Properties predicted by machine learning for known or invented materials.

Calculations on Hf₂O₉Sr₃Zr (space group #1) (at a temperature of 300 K) with ML-DFT (r2SCAN) yield a lattice thermal conductivity without isotope scattering of 3.00 W m-1 K-1. With ML-DFT (r2SCAN), we obtain for O₅Pb₂Zr (space group #14) an average lattice thermal conductivity κ_L at room temperature without isotope scattering (Boltzmann transport equation, r2SCAN) of 1.51 W m-1 K-1. Calculations on Al₂O₄Ra (space group #15) (at a temperature of 300 K) with ML-r2SCAN+rVV10 yield a lattice thermal conductivity without isotope scattering of 2.35 W m-1 K-1. With ML-DFT (r2SCAN), we obtain for zinc thiogallate (space group #227) (at a temperature of 300 K) a lattice thermal conductivity without isotope scattering of 6.2 W m-1 K-1. Calculations on LiSrAs (space group P-6m2) (at 300 K) with ML-r2SCAN+rVV10 yield a lattice thermal conductivity without isotope scattering of 5.4 W m-1 K-1. With ML-r2SCAN+rVV10, we obtain for Mg2NbN3 (space group Fddd) (temperature: 300) an average lattice thermal conductivity κ_L at room temperature without isotope scattering (Boltzmann transport equation, r2SCAN) of 13.3 W m-1 K-1. With ML-DFT (r2SCAN), we obtain for Ba4ZnSnBi2Te2 (space group C2/m) an average lattice thermal conductivity κ_L at room temperature without isotope scattering (Boltzmann transport equation, r2SCAN) of 1.04 W m-1 K-1. With ML-DFT (r2SCAN), we obtain for MoNa₂O₈PYb (space group #73) (at a temperature of 300 K) a lattice thermal conductivity without isotope scattering of 1.54 W m-1 K-1. Calculations on In5As3P2 (space group C2) (at 300 K) with ML-r2SCAN+rVV10 yield a lattice thermal conductivity without isotope scattering of 26.1 W m-1 K-1. With ML-r2SCAN+U, we obtain for double perovskite lanthanum cobalt manganite (space group #14) (at a temperature of 300 K) a lattice thermal conductivity without isotope scattering of 4.3 W m-1 K-1. Calculations on Cu₂ErGePS₃ (space group #160) (at a temperature of 300 K) with ML-DFT (r2SCAN) yield a lattice thermal conductivity without isotope scattering of 3.5 W m-1 K-1. With ML-DFT (r2SCAN), we obtain for Sn3BeTe4 (space group I-42m) (temperature: 300) an average lattice thermal conductivity κ_L at room temperature without isotope scattering (Boltzmann transport equation, r2SCAN) of 1.16 W m-1 K-1.